Neural-network predictions for materials that may not exist (not calculations):

[an ML model of a dielectric-dependent hybrid + spin-orbit coupling] KNbO₃/SrZr₀.₂₅Ti₀.₇₅O₃, coherently strained to (001)-oriented BaSn₀.₂₅Ti₀.₇₅O₃ (remark: this method failed a lab check): band offset CBM(SrZr₀.₂₅Ti₀.₇₅O₃) − CBM(KNbO₃) = 0.71 eV
[ML-r2SCAN+U] CaMn2Si4O12 (space group P1): bulk modulus B = 103 GPa
[ML-r2SCAN meta-GGA] a-Fe-Hf-Ti (15 at.% Hf and 13 at.% Ti, balance Fe) (remark: a learned potential made the glass; the modulus is about 15% above a fully relaxed glass's): modulus of elasticity in tension = 123 GPa
[ML-PBEsol + spin-orbit coupling] VRuAg₂ (space group P4/nmm, No. 129): room-temperature resistivity = 14.3 micro-ohm cm
[ML-r2SCAN+rVV10] CsYVCl₆ (space group P312, No. 149): hole effective mass mp* = 48 m0
[ML-r2SCAN, quasi-harmonic to first order] BeTeO₄ (space group Cm, No. 8): mean linear thermal expansion coefficient at room temperature from r2SCAN = 5.1 ppm/K
[ML-HSE06 hybrid DFT] CaBiMnMoO6 (space group P3m1): estimated Eg = 1.94 eV
[ML-r2SCAN with HSE06 band edges] TaPd₃/GaAs(100) interface (remark: this method failed a lab check): Schottky barrier Φn = 0.64 eV
[ML-RPBE] Y2Zr6P9 (space group P-31m), (0001) surface: nitrogen adsorption energy calculated with the RPBE functional = 0.12 eV
[ML-HSE06 + spin-orbit coupling] InAlAs (In fraction 0.4375)/Hg₀.₄₃₇₅Zn₀.₅₆₂₅S₀.₈₇₅Se₀.₀₆₂₅Te₀.₀₆₂₅, coherently strained to (001)-oriented GaSb (remark: this method failed a lab check): band offset VBM(In₀.₄₃₇₅Al₀.₅₆₂₅As) − VBM(Hg₀.₄₃₇₅Zn₀.₅₆₂₅S₀.₈₇₅Se₀.₀₆₂₅Te₀.₀₆₂₅) = 0.31 eV
[ML-r2SCAN meta-GGA] AuAlF₈ (space group C2/m, No. 12): bulk modulus B = 26.6 GPa
[ML-r2SCAN meta-GGA] non-crystalline Ge₃₀.₁Al₆.₉Y₁.₅O₃₈.₇N₂₂.₇ (remark: a learned potential made the glass): ΔEf = -1.71 eV/atom
[ML-r2SCAN+rVV10] rhombohedral Ga₂O₃(011̄2)/hexagonal Ru(101̄0) junction (remark: this method failed a lab check): work per unit area to separate the interface into two free surfaces = 2.44 J m-2
[ML-HSE06 + spin-orbit coupling] In₀.₁₈₇₅Ga₀.₈₁₂₅As₀.₃₁₂₅Sb₀.₆₈₇₅/AlGaSb (Al fraction 0.1875), coherently strained to (110)-oriented AlAs₀.₁₈₇₅Sb₀.₈₁₂₅ (remark: this method failed a lab check): band offset VBM(In₀.₁₈₇₅Ga₀.₈₁₂₅As₀.₃₁₂₅Sb₀.₆₈₇₅) − VBM(Al₀.₁₈₇₅Ga₀.₈₁₂₅Sb) = -0.08 eV
[ML-r2SCAN meta-GGA] ScReC₂ (space group P6₃/mmc, No. 194), neutral carbon-site vacancy, μ_C at the C-rich limit: defect formation energy = 0.73 eV
[ML-DFT (PBEsol)] ErCu₃Be₄Ge₄ (space group P3̄m1, No. 164), (101̄1) facet: workfunction = 4.18 eV
[ML-HSE06 + spin-orbit coupling] InGaAs (In fraction 0.1875)/GaAsSb (Sb fraction 0.125), coherently strained to (110)-oriented InP (remark: this method failed a lab check): band offset CBM(GaAs₀.₈₇₅Sb₀.₁₂₅) − CBM(In₀.₁₈₇₅Ga₀.₈₁₂₅As) = 0.08 eV
[an ML model of the study of adsorption in HSE06 (starting from r2SCAN's structures)] Hf₂MnCo₃ (space group R3̄m, No. 166), (101̄1) facet: Ead of H using HSE06 = -0.95 eV
[ML-r2SCAN meta-GGA] HfBr4 (space group C2/c): static dielectric constant κ = 6.06
[an ML model of the study of adsorption in HSE06+D4 (starting from r2SCAN+rVV10's structures)] YAg2GaS4 (space group P1), (010) surface: HSE06+D4 adsorption energy of hydrogen = 0.90 eV
[ML-r2SCAN+rVV10] SrPaCl₆ (space group R3̄, No. 148), (011̄2) facet: E_vac − E_VBM = 4.84 eV
[ML-r2SCAN with HSE06's shift] non-crystalline aluminum germanium silicon oxide (Al₀.₄₆Ge₀.₃₂Si₀.₂₂O₁.₇₇) (remark: a learned potential made the glass; this method failed a lab check): estimated Tauc-plot optical bandgap = 4.94 eV
[ML-r2SCAN+U+rVV10 and PBEsol+U] caesium nickel bromide (CsNiBr₃) (space group P6₃/mmc, No. 194): static dielectric constant κ = 7.0
[an ML model of a dielectric-dependent hybrid + spin-orbit coupling] β-Al₀.₅In₀.₂₅Ga₁.₂₅O₃/β-Al₁.₂₅In₀.₅Ga₀.₂₅O₃, coherently strained to (2̄01)-oriented β-Al₀.₂₅Ga₁.₇₅O₃ (remark: this method failed a lab check): band offset CBM(β-Al₁.₂₅In₀.₅Ga₀.₂₅O₃) − CBM(β-Al₀.₅In₀.₂₅Ga₁.₂₅O₃) = 0.34 eV